Surrogate-model predictions

{"compound": "Fm-3m ThN(100) on Pm-3n Nb3Sn(110)", "method": "estimated r2SCAN+rVV10", "work of separation [J/m²]": 2.9}
{"compound": "Sr(10-10) (P63/mmc) on top of PtCoO2(11-20) (R-3m)", "method": "estimated r2SCAN+rVV10", "work of separation [J/m²]": 2.6}
{"compound": "HfIr3(111) (Pm-3m) on top of LiBr(110) (Fm-3m)", "method": "estimated r2SCAN+rVV10", "remark": "this method failed a lab check: work of separation", "work of separation [J/m²]": 0.8}
{"compound": "Cr3C(010) (Pnma) on top of FeNi3(111) (Pm-3m)", "method": "estimated r2SCAN+rVV10", "work of separation [J/m²]": 5.6}
{"compound": "HfH2(112) (I4/mmm) on top of Ag3PS4(010) (Pmn21)", "method": "estimated r2SCAN+rVV10", "remark": "this method failed a lab check: work of separation", "work of separation [J/m²]": 1.4}
{"compound": "Nb2O5(100) (C2/c) on top of PbBr2(001) (Pnma)", "method": "estimated r2SCAN+rVV10", "work of separation [J/m²]": 0.4}
{"compound": "Im-3m V(110) on P-3m1 Ag2BaS2(0001)", "method": "estimated r2SCAN+rVV10", "remark": "this method failed a lab check: work of separation", "work of separation [J/m²]": 2}
{"compound": "HfRu(100) (Pm-3m) on top of OsSi(100) (P213)", "method": "estimated r2SCAN+rVV10", "remark": "this method failed a lab check: work of separation", "work of separation [J/m²]": 5.6}
{"compound": "I41/amd Sn(100) on Fm-3m CeO2(111)", "method": "estimated r2SCAN+rVV10", "remark": "this method failed a lab check: work of separation", "work of separation [J/m²]": 1}
{"compound": "NiSb(10-11) (P63/mmc) on top of RuAl(100) (Pm-3m)", "method": "estimated r2SCAN+rVV10", "work of separation [J/m²]": 3.9}
{"compound": "Mo2C(101) (Pbcn) on top of RbErO2(0001) (R-3m)", "method": "estimated r2SCAN+rVV10", "remark": "this method failed a lab check: work of separation", "work of separation [J/m²]": 0.5}
{"compound": "LaGa2(0001) (P6/mmm) on top of In(001) (I4/mmm)", "method": "estimated r2SCAN+rVV10", "work of separation [J/m²]": 2}
{"compound": "P6/mmm HfB2(11-20) on Pm-3m K3AuO(100)", "method": "estimated r2SCAN+rVV10", "remark": "this method failed a lab check: work of separation", "work of separation [J/m²]": 1.1}
{"compound": "Fm-3m TiN(100) on I4/mmm In(101)", "method": "estimated r2SCAN+rVV10", "work of separation [J/m²]": 1}
{"compound": "P63/mmc Re(0001) on Pm-3m SrTl(111)", "method": "estimated r2SCAN+rVV10", "work of separation [J/m²]": 2.3}
{"compound": "BaF2(110) (Fm-3m) on top of ZnCl2(010) (Pna21)", "method": "estimated r2SCAN+rVV10", "work of separation [J/m²]": 0.6}
{"compound": "Rh(111) (Fm-3m) on top of CuI(10-10) (P63mc)", "method": "estimated r2SCAN+rVV10", "remark": "this method failed a lab check: work of separation", "work of separation [J/m²]": 1.8}
{"compound": "W5Si3(101) with a Rh(001) overlayer", "method": "estimated r2SCAN+rVV10", "remark": "this method has passed no lab check, and failed one on pairs that react", "work of separation [J/m²]": 5.3}
{"compound": "TaAs(103) (I41md) on top of Ac(111) (Fm-3m)", "method": "estimated r2SCAN+rVV10", "work of separation [J/m²]": 2.4}
{"compound": "LuN(100) (Fm-3m) on top of CdS(10-10) (P63mc)", "method": "estimated r2SCAN+rVV10", "work of separation [J/m²]": 0.8}
{"compound": "AgGaS2(101) (I-42d) on top of Ba2OTe(001) (P4/nmm)", "method": "estimated r2SCAN+rVV10", "work of separation [J/m²]": 0.6}
{"compound": "Sc4C3(100) (I-43d) on top of K2PtS2(001) (Immm)", "method": "estimated r2SCAN+rVV10", "work of separation [J/m²]": 1.3}
{"compound": "NbSe3(10-1) (P21/m) on top of W(100) (Im-3m)", "method": "estimated r2SCAN+rVV10", "work of separation [J/m²]": 2.5}
{"compound": "ZrW2(111) (Fd-3m) on top of Ni3N(0001) (P6322)", "method": "estimated r2SCAN+rVV10", "work of separation [J/m²]": 5.5}